Learned estimates of DFT results for real and hypothetical materials (not first-principles results):

bilayer LiBr(H₂O)₂
functional: ML-r2SCAN+rVV10
remark: this method failed a lab check
work of separation: 0.39 J/m²

bilayer Nb2NiS6
functional: ML-r2SCAN+rVV10
remark: this method failed a lab check
work of separation: 0.34 J/m²

bilayer La₂GeBr₂
functional: ML-r2SCAN+rVV10
remark: this method failed a lab check
work of separation: 0.20 J/m²

bilayer TiGeRu
functional: ML-r2SCAN+rVV10
remark: this method failed a lab check
work of separation: 0.42 J/m²

bilayer La₂SCl₂
functional: ML-r2SCAN+rVV10
remark: this method failed a lab check
work of separation: 0.21 J/m²

bilayer CuF(OH)
functional: ML-r2SCAN+rVV10
remark: this method failed a lab check
work of separation: 0.86 J/m²

bilayer SnBr₄O₁₂
functional: ML-r2SCAN+rVV10
remark: this method failed a lab check
work of separation: 0.46 J/m²

two-layer bismuth
functional: ML-r2SCAN+rVV10
remark: this method failed a lab check
work of separation: 0.37 J/m²